# Approximate values from a learned model for materials that may not exist (not first-principles results)

With ML-RPBE, we obtain for a (101) slab of tetragonal intermetallic ScMn12 [I4/mmm] a hydrogen adsorption energy calculated with the RPBE functional of -0.65 eV.
With an ML model of the study of adsorption in HSE06+D4 (starting from r2SCAN's structures), we obtain for a (010) slab of monoclinic ordered IrSn0.5Ge0.5 [P2_1/c] a ΔE_C* (HSE06+D4) of 2.79 eV.
Calculations on a (11-20) slab of trigonal intermetallic Ru2Hf3Mo4 [P-3m1] with ML-BEEF-vdW, on RPBE's structures yield a BEEF-vdW-computed energy of adsorption for CO of -2.21 eV.
Calculations on a (110) slab of tetragonal Cr5Ta6Si5N8 [P4mm] with an ML model of the study of adsorption in HSE06+D4 (starting from r2SCAN's structures) yield a ΔE_O* (HSE06+D4) of -1.75 eV.
With an ML model of the study of adsorption in HSE06+D4 (starting from r2SCAN's structures), we obtain for a (110) slab of tetragonal SiNi2Sb3Au5 [P4_2nm] a ΔE_H* (HSE06+D4) of -0.39 eV.
Calculations on a (001) slab of tetragonal SrCoC (strontium cobalt carbide) [P4/nmm] with an ML model of the study of adsorption in HSE06 (starting from r2SCAN's structures) yield an energy of adsorption of OH from the Heyd–Scuseria–Ernzerhof (HSE06) functional of -2.04 eV.
Calculations on a (11-22) slab of hexagonal BiIn3As2 (bismuth indium arsenide) [P6_3/mcm] with ML-DFT-r2SCAN yield a ΔE_O* (r2SCAN) of 0.46 eV.
Calculations on a (001) slab of tetragonal Hf3S2 (hafnium sulfide) [I4/mmm] with ML-DFT-r2SCAN yield a ΔE_H* (r2SCAN) of 0.69 eV.
Calculations on the (201) surface of Sc3AlO6 [Cmc21] with an ML model of the study of adsorption in HSE06 (starting from r2SCAN's structures) yield an energy of adsorption of CO from the Heyd–Scuseria–Ernzerhof (HSE06) functional of -0.48 eV.
With ML-RPBE, we obtain for the (114) surface of Cu7CdAl2 [I4/mmm] a DFT-RPBE OOH adsorption energy of 2.99 eV.
With ML-RPBE, we obtain for a (0001) slab of rhombohedral intermetallic Hf2Mn3Fe [R-3m] a hydrogen adsorption energy calculated with the RPBE functional of -0.72 eV.
With ML-DFT-r2SCAN, we obtain for a (0001) slab of trigonal intermetallic CoPt [P-3m1] a ΔE_H* (r2SCAN) of -0.12 eV.
Calculations on a (111) slab of orthorhombic ordered CrSi0.0625Ge0.9375 [Amm2] with ML-DFT-r2SCAN yield a ΔE_H* (r2SCAN) of -0.44 eV.
With an ML model of the study of adsorption in HSE06 (starting from r2SCAN+rVV10's structures), we obtain for a (105) slab of tetragonal KLiZnSe2 (potassium lithium zinc selenide) [I-4m2] an energy of adsorption of CO from the Heyd–Scuseria–Ernzerhof (HSE06) functional of -0.23 eV.
Calculations on a (001) slab of tetragonal intermetallic Cr4Co3Ru2Pt6 [I4/mmm] with ML-RPBE yield an oxygen adsorption energy calculated with the RPBE functional of 1.63 eV.
Calculations on a (100) slab of monoclinic Cr2HfS4 (chromium hafnium sulfide) [C2/m] with ML-DFT-r2SCAN yield a *OH adsorption energy ΔE from r2SCAN of -1.26 eV.
Calculations on a (0001) slab of rhombohedral Mn4TiC5 (manganese titanium carbide) [R-3m] with ML-DFT-r2SCAN yield a *NH3 adsorption energy ΔE from r2SCAN of -1.16 eV.
Calculations on a (001) slab of monoclinic intermetallic CeMnSn [C2/m] with ML-RPBE yield a hydrogen adsorption energy calculated with the RPBE functional of -0.29 eV.
With ML-RPBE, we obtain for a (111) slab of orthorhombic PdPtB (palladium platinum boride) [Pmma] a DFT-RPBE CO adsorption energy of -1.19 eV.
With ML-RPBE, we obtain for a (21-30) slab of hexagonal intermetallic Nb8Al16Zn7Pb [P-6] a DFT-RPBE CH3 adsorption energy of 0.38 eV.
Calculations on a (100) slab of tetragonal intermetallic RhAlNiGa [P4_2/mmc] with ML-RPBE yield a nitrogen adsorption energy calculated with the RPBE functional of 0.22 eV.
Calculations on a (110) slab of orthorhombic NiMnPdS4 (nickel manganese palladium sulfide) [Imma] with an ML model of the study of adsorption in HSE06+D4 (starting from r2SCAN's structures) yield a ΔE_O* (HSE06+D4) of 1.56 eV.
Calculations on a (20-21) slab of hexagonal LaFe3B2 (lanthanum iron boride) [P6/mmm] with ML-DFT-r2SCAN yield a ΔE_F* (r2SCAN) of -2.39 eV.
Calculations on a (201) slab of monoclinic intermetallic NaNi28Pd22Ga5 [C2/m] with ML-RPBE yield a hydrogen adsorption energy calculated with the RPBE functional of -0.46 eV.
Calculations on a (101) slab of orthorhombic CaLaGe3 (calcium lanthanum germanide) [Cmcm] with an ML model of the study of adsorption in HSE06 (starting from r2SCAN's structures) yield a HSE06 adsorption energy of N of -0.33 eV.
Calculations on a (10-17) slab of rhombohedral intermetallic GaAu2 [R3m] with ML-DFT-r2SCAN yield a *CO adsorption energy ΔE from r2SCAN of -0.39 eV.
Calculations on a (001) slab of tetragonal Ag2MgSnTe4 (silver magnesium tin telluride) [I-42m] with an ML model of the study of adsorption in HSE06 (starting from r2SCAN's structures) yield an energy of adsorption of CO from the Heyd–Scuseria–Ernzerhof (HSE06) functional of -0.16 eV.
With ML-RPBE, we obtain for the (0001) surface of Tb2Fe3Ga [R-3m] a DFT-RPBE CO adsorption energy of -2.28 eV.
Calculations on the (221) surface of V3Co5 [Cmmm] with ML-DFT-r2SCAN yield a ΔE_O* (r2SCAN) of -2.23 eV.
Calculations on a (10-1) slab of triclinic AgInCdMg4S7 [P-1] with an ML model of the study of adsorption in HSE06 (starting from r2SCAN's structures) yield a HSE06 adsorption energy of N of 2.14 eV.
With an ML model of the study of adsorption in HSE06 (starting from r2SCAN's structures), we obtain for a (121) slab of triclinic intermetallic Ti2Ta3W [P-1] a HSE06 adsorption energy of H of -1.23 eV.
Calculations on a (010) slab of orthorhombic intermetallic Ni3Pt5 [Cmmm] with ML-RPBE yield a nitrogen adsorption energy calculated with the RPBE functional of 0.56 eV.